Machine-learning estimates, not calculations

- monoclinic HfO2, F_O-Li_Hf complex: ML-predicted HSE06 (remark: shallow levels aren't counted) transition level below conduction band (+2/+1) 5.41 eV
- 3C-SiC, Au on Si's site next to interstitial N: surrogate HSE06 association energy for Au_Si(-2) + N_i(0) → Au_Si–N_i(-2) 1.27 eV